ML-HSEsol gives trigonal Ba$_4$YIn$_3$Bi$_4$ [P3m1] a predicted band gap of 0.00 eV.
ML-DFT-r2SCAN gives $\mathrm{v_{Zn}}$[0] in tetragonal ZrZn$_3$ [P$\bar{4}$] (μ_Zn at the Zn-rich limit) a formation energy of 1.30 eV.
ML-DFT-PBEsol predicts that monoclinic Cu$_3$SiO$_3$ [P2$_1$] has a shear modulus of 23.2 GPa.
ML-DFT-r2SCAN gives Si$_2$Te$_{56}$Se$_{42}$ glass (remark: a learned potential made the glass) a static dielectric constant of 25.2.
ML-DFT-r2SCAN predicts that orthorhombic WGe(011) surface [Pmma] has a surface energy of 1.72 J/m2.
ML-DFT-r2SCAN predicts that $\mathrm{v_{P}}$[0] in tetragonal ScGaP$_2$ [I$\bar{4}$2d] (μ_P at the P-rich limit) has a formation energy of 2.72 eV.
ML-r2SCAN+rVV10 with HSE06 band edges gives the Hf(0001)/BiOBr monolayer junction (remark: this method failed a lab check) an electron barrier of -0.69 eV.
ML-r2SCAN+rVV10 predicts that 81HfO$_2$·19TiO$_2$ glass (remark: a learned potential made the glass) has a density of 8.56 g/cm³.
ML-r2SCAN+rVV10 with HSE06 band edges gives a Fm$\bar{3}$m PbSe(110)/R$\bar{3}$ ZnPdF$_6$(01$\bar{1}$2) stack a valence offset (film less substrate) of 3.44 eV.
ML-DFT-r2SCAN gives cubic SrThBr$_6$ [Fm$\bar{3}$m] a hole mass of 2.15 m_e.
ML-r2SCAN+rVV10 with HSE06 band edges gives a P2/c InNbO$_4$(110)/R$\bar{3}$m KPrTe$_2$(10$\bar{1}$1) stack (remark: 4f levels left out) a valence offset (film less substrate) of -3.23 eV.
ML-DFT-r2SCAN predicts that monoclinic Ba$_4$Er$_2$Nb$_4$ZnO$_{18}$ [P2$_1$/c] has a shear modulus of 69 GPa.
ML-r2SCAN+rVV10 gives amorphous Si65Al21B14 oxide (remark: a learned potential made the glass) a formation energy of -2.93 eV/atom.
ML-DFT-r2SCAN gives the (100) surface of TaW3Mo4 [Pmmm] a surface energy of 3.25 J/m2.
ML-r2SCAN+rVV10 with HSE06 band edges predicts that a Pa$\bar{3}$ SrN$_2$O$_6$(111)/P6$_3$mc InN(11$\bar{2}$0) stack has a valence offset (film less substrate) of -3.58 eV.
ML-r2SCAN+rVV10 predicts that hexagonal ZrF$_3$ (zirconium trifluoride) [P6$_3$/mcm] has a bulk modulus of 90 GPa.
ML-DFT-r2SCAN gives orthorhombic Ag$_3$(SbF$_6$)Cl$_2$ [Amm2] a hole mass of 2.65 m_e.
ML-DFT-r2SCAN gives Ti$_{62}$Ca$_{22}$Mo$_9$W$_7$ glass (remark: a learned potential made the glass; the modulus is about 15% above a fully relaxed glass's) a Young's modulus of 52.8 GPa.
ML-HSE06 with spin–orbit coupling predicts that In0.75Ga0.25As0.8125Sb0.1875/In0.875Ga0.125As on InAs0.375P0.625(001) (remark: this method failed a lab check) has an electron barrier from the first layer into the second of -0.08 eV.
ML-DFT-HSE06 predicts that AgZn2GaTe4 [I-42m] has an electronic permittivity of 8.0.
ML-HSE06 with spin–orbit coupling predicts that AlAs0.875Sb0.125/In0.1875Al0.8125As0.75Sb0.25 on InP(001) (remark: this method failed a lab check) has a hole barrier from the first layer into the second of -0.13 eV.
ML-r2SCAN+rVV10 with HSE06 band edges gives the Pa$\bar{3}$ PdSb$_2$(111)/Pnma Sb$_2$Se$_3$(100) interface (remark: this method failed a lab check) an electron barrier of 0.40 eV.
ML-r2SCAN+rVV10 with HSE06 band edges predicts that the C2/m Pt$_3$Si(10$\bar{1}$)/F$\bar{4}$3m AlAs(110) interface (remark: this method failed a lab check) has an electron barrier of 0.92 eV.
ML-DFT-HSE06 gives Gd3HfNbO9 [P-1, No. 2] an electronic permittivity of 4.35.